Surrogate-model predictions

Formula; Space group; System; Functional; Remark; Result
monoclinic ZrO2; P2_1/c; C_i–Si_Zr complex; ML-predicted HSE06; -; binding energy of the complex (positive = bound) for neutral defects 1.95 eV
B1 MgO; -; N_O–Cu_Mg complex; estimated HSE06; shallow levels aren't counted; (-/0) charge transition level above the VBM 2.4 eV
2H-WSe2; -; Mn_W–Ca_W complex; ML-estimated HSE06; shallow levels aren't counted; (2-/-) charge transition level above the VBM 0.89 eV
zinc-blende SiGe; -; Pd_Ge–C_Si complex, an ordered alloy; estimated HSE06; -; binding energy of the complex (positive = bound) for C_Si⁰ + Pd_Ge⁺ -> (C_Si-Pd_Ge)⁺ 0.37 eV
zircon-type ZrSiO4; -; Lu_Si–La_Zr complex; ML-estimated HSE06; -; binding energy of the complex (positive = bound) for La_Zr⁻ + Lu_Si⁰ -> (La_Zr-Lu_Si)⁻ 0.19 eV
ceria (CeO2); Fm-3m; B on Ce's site next to Re on Ce's site; estimated HSE06; shallow levels aren't counted; (3-/2-) charge transition level above the VBM 3.43 eV
rutile TiO2; -; migration of the Ni interstitial, +1 charge state; estimated r²SCAN; -; migration barrier 0.47 eV
polar orthorhombic HfO2; Pca2_1; Ti_Hf–As_O complex; ML-estimated HSE06; -; binding energy of the complex (positive = bound) for As_O⁻ + Ti_Hf⁻ -> (As_O-Ti_Hf)²⁻ 0.28 eV